Estimates for ideal, clean interfaces

Co$_2$Si (101) on a Mg (0001) substrate by surrogate r2SCAN+rVV10 => work of separation W$_{sep}$ 2.82 J/m2
ScNi$_2$ (110) on a Ti$_2$N (110) substrate by surrogate r2SCAN+rVV10 => work of separation W$_{sep}$ 4.81 J/m2